ML estimates for possibly hypothetical materials

diamond (110) covered by Ti3Ga
functional: ML-r²SCAN with HSE06 band edges
remark: this method failed a lab check
electron injection barrier: 4.29 eV

ZnO (0001) covered by IrO2
functional: ML-r²SCAN with HSE06 band edges
remark: this method failed a lab check
electron injection barrier: 1.21 eV

Mo3P on AlAs(001)
functional: ML-r²SCAN with HSE06 band edges
remark: this method failed a lab check
electron injection barrier: 0.92 eV

Si (111) covered by ZrGa2, with segregated Ir
functional: ML-r²SCAN with HSE06 band edges
remark: this method failed a lab check
electron injection barrier: 0.39 eV

AlP (001) covered by Ti3AlC2
functional: ML-r²SCAN with HSE06 band edges
remark: this method failed a lab check
electron injection barrier: 0.42 eV

SiGe (110) covered by MgPd
functional: ML-r²SCAN with HSE06 band edges
remark: this method failed a lab check
electron injection barrier: 0.70 eV

6H-SiC (0001) covered by ZrIr2
functional: ML-r²SCAN with HSE06 band edges
remark: this method failed a lab check
electron injection barrier: 1.26 eV

Si (111) covered by Fe3Si, with segregated Ga
functional: ML-r²SCAN with HSE06 band edges
remark: this method failed a lab check
electron injection barrier: 0.49 eV